Output of a DFT surrogate for known or invented materials:

formula & symmetry & method & resistivity times mean free path [×10⁻¹⁶ Ω m²] \\
\hline
SrIrIn6 & P4/mmm & ML-r2SCAN meta-GGA & 18 \\